Estimates, from a fitted model

# ML-estimated band gap energy [eV]; ML-estimated atomic volume [Å³]; ML-estimated shear modulus G [GPa]
AgPSe2 is 1.89, 22, 14.4
TmLu3S6 is 2.54, 23, 35.0
Yb2NbVCr3O17 is 2.13, 15.0, 28.7
AuSnAlS4 is 1.93, 23, 19.8
K2Ag0.5Cu0.5GeSe4 is 1.82, 28, 11.3
Al6Sn2S11 is 2.97, 23, 20.4
KFeW2O8 is 2.50, 16.2, 22.9
Pb0.97Ge0.03S is 0.49, 26, 28.5
PbSn0.9Fe0.1O3 is 2.95, 13.7, 56
NiBaLa2Se5 is 0.97, 26, 27.3
Zn2PtSe4 is 1.16, 22, 24.0
Mg9Al2Ga5P3S27 is 3.28, 21, 22.7
PbGa4SrSe8 is 2.29, 26, 19.0
Pr3CdAg3S7 is 2.02, 22, 26.3
InYZn2Se5 is 2.04, 25, 21.7
Mo5O28P6Tl2 is 1.79, 13.9, 33.5
AgZnAsS4 is 2.11, 22, 17.8
Pb2CuO2N2 is 1.35, 16.4, 19.3
Ba2PN3 is 2.90, 17.1, 37.8
NiCO2 [#194] is 3.11, 11.3, 36.3
Ir0.67S1.9Te0.1 is 1.38, 17.5, 65
AgIr0.93Pt1.07Se4 is 0.57, 21, 24.4
CaOF is 5.39, 12.8, 47.4
Al2PN is 2.34, 14.7, 75
Sm2CdTe4 is 1.11, 34, 16.6
Na0.78Mg0.02Fe0.98O2 is 2.10, 11.8, 45.7
Cs3Nb2AsS0.55Se10.45 is 1.39, 31, 9.7
Ti2Lu2O5Se2 is 1.12, 15.2, 52
Sr0.96Ca0.04Li4B2O6 is 6.62, 10.3, 37.3
Na1.4Tl0.6GeTe3 is 0.90, 31, 8.6
Rb3VO4 is 4.04, 20, 11.8
SiO1.2Te0.8 is 3.34, 22, 15.5